This document contains no calculations or measurements, only machine-learned estimates of what each named method would give. Some random noise has been added.

Result for the complex formed when the C_i defect joins a dopant-vacancy complex of composition Te4V in Si, ML-estimated DFT-HSE06 level, attachment energy (one extra neutral interstitial joining a neutral cluster, positive if bound): 1.13 eV.
In the case of the complex formed when the zinc interstitial joins a vacancy decorated with one S on adjacent substitutional sites in Ge, the interstitial binding energy (relative to the existing neutral cluster and a distant neutral interstitial, positive if bound) from ML-estimated DFT-HSE06 is about 4.12 eV.
The ML-estimated DFT-HSE06 value of the binding energy E_b (neutral defects, > 0 is attractive) for a complex of interstitial H and Bi substituting for Si in zinc-blende Si₀.₅Ge₀.₅ (an ordered alloy) is about 0.5 eV.
For the F interstitial complexed with the B interstitial (Fᵢ–Bᵢ) in diamond-cubic germanium (Fd-3m), the binding energy (positive if they attract) (between neutral defects) expected from ML-estimated DFT-HSE06 is about 2.0 eV.
If you need the stepwise interstitial binding energy for the defect in α-germanium made by adding one hafnium atom in an interstitial position to a cluster of two S substituted next to a vacancy (remark: all defects neutral), ML-estimated DFT-HSE06 gives about 3.4 eV.
For the vacancy-centred AlSnV cluster in Ge (germanium) (remark: all defects neutral), the cumulative binding energy expected from ML-estimated DFT-HSE06 is 1.2 eV.
Method: ML-estimated DFT-HSE06; property: binding energy of the complex (positive if bound) for neutral pair from neutral constituents; structure: a substitutional strontium dopant next to a substitutional titanium dopant (Sr_Si–Ti_Si) in elemental silicon; value: 2.9 eV.
Q: What is the ML-estimated DFT-HSE06 binding energy (positive if they attract) (between neutral defects) for the zirconium-bismuth pair (Zr_i–Bi_Si) in diamond cubic silicon (Fd-3m, #227)? A: 0.3 eV.
The entry for Bi on Ge's site next to Sc on Ge's site in zinc-blende SiGe (F-43m, an ordered alloy) records the ML-estimated DFT-HSE06 pair binding energy (energy released on pairing) for neutral pair from neutral constituents as 1.0 eV.
Note on Au on Si's site next to Nb on Ge's site in zinc-blende SiGe (F-43m, an ordered alloy): binding energy (positive if they attract) (between neutral defects) with ML-estimated DFT-HSE06 is 1.7 eV.
Evaluating the binding energy Eb for neutral defects (positive if bound) for the C–Ni complex (Cᵢ–Niᵢ) in Ge (germanium) with ML-estimated DFT-HSE06 gives 1.41 eV.
The ML-estimated DFT-HSE06 result for the pairing energy for neutral defects (energy cost of separating the pair) of a N–Ni defect pair (N_Si–Ni_Si) in zinc-blende Si0.5Ge0.5 (chemically ordered alloy) is 1.4 eV.
Next is Ba on Ge's site next to Be on Ge's site in diamond-cubic Ge (Fd-3m), where ML-estimated DFT-HSE06 puts the association energy (positive = bound) for neutral pair from neutral constituents at 1.5 eV.
